Estimates, from a fitted model

ML-estimated volume per atom [Å³ per atom]:
RbCl0.5I0.5O4: 17.71
MoPRh: 13.43
KMnN: 17.26
Na2HfS3: 20.9
CdS2H10Br4O8: 14.20
Sr2IrFeO6: 12.17
Ca3Cu3Te2O12: 12.22
HoTi0.2Hf0.8Ge: 21.7
GeH8Cl2OF6 (Pnma): 12.55
AuInSnS4: 22.4
ErAl3Sm4Se12: 24.5
HoCd2Si2: 20.4
Cs20Sm3Sn8O12: 34.0
Ce3BiTe3S8I2: 28.8
NaH6C2VO3Se: 11.33
Cu2K2Sb2Se5: 26.9
monoclinic BaGeAs2O8 (C2/m): 13.89
Co4I0.96S0.04O6F: 12.38
tetragonal BaAs2Os2 (I4/mmm): 21.3
YB5BrO11: 13.51
CuV2CoO7: 12.23
Te8H7Cl0.92Ta0.08FAgO: 20.5
Ca2Br2O: 24.1
orthorhombic Sc3Se3N (Pnma): 20.2